Estimates, from a fitted model

Columns: ML-estimated average atomic volume [Å³]; ML-estimated Debye temperature [kelvin]; ML-estimated polycrystalline shear modulus [GPa]
KNa3PbO4 (space group P-1) 16.6, 291, 20.5
LuIr5 16.4, 286, 114
Hg3MoN4 (space group Pmn2_1, orthorhombic) 16.0, 222, 31.8
YAg3Ge2 19.0, 265, 39.8
KYS2O6 15.3, 315, 17.8
NdDy3Zn4O10 13.1, 402, 61
Y3Cu0.96Ag0.04GeSe7 23, 248, 29.2
Cs3AlAs2O8 18.7, 254, 18.6
Zn3H16C3W4N2O14 10.3, 297, 17.5
TeWF6 (space group C2/c, monoclinic) 17.2, 174, 9.6
LiTi2As3O12 12.6, 503, 48.3
BiH6O5NCl4 14.6, 195, 7.1
NaLaP4S12 24, 232, 10.7
LiSc2Ga2 18.9, 368, 39.3
GaSn3 25, 190, 17.5
RuSi2 13.8, 600, 114